Estimates, from a fitted model

Each compound, then its ML-estimated energy gap [eV]
K8Ce2Cl18O53 3.9
CdCu2(AsS3)2 1.7
Yb2Hg0.9Ba0.1O4 3.8
Na2Zn(SnSe3)2 2.1
Cd0.03TeZn0.97 2.2
Ba0.88Ca1.12ZnCrO6 2.0
BaCa5S6 4.1
K0.85Rb0.15Co2O4 1.0
FeP3 0.37
Lu2RuMgO6 1.0
Al0.94Cr0.06F3 6.1
RbTbZnTe3 1.7
Tm3AlS6 3.0
Rb2TiCu2Se3.2S0.8 1.8
Bi0.5695Sb0.1005Se2 0.9
GeSb4O4 1.7
InSe6Y3 1.8
V1.1Fe0.9O3 0.67
La4InPS9 2.4
Y3In5S12 (C2/m) 1.9
VPbSe3 0.41
LuInO3 3.7
CuBiO0.75S0.25Br2 1.3
ScCu0.9Pt0.1Ca0.03O2 3.6
Na0.4Li0.6MgSb 1.1
Rb3BrO 2.5
Sr2ZnNi2(SeO)2 1.1
Cu6AsS5Br 1.5
Tl2Ni3Ge2Se8 1.0
Al0.64In0.13Ga0.1955Zn0.0345N 4.1
CsLuZn0.4Mg0.6S3 3.5
KSr0.05Ba0.95B5O9 4.1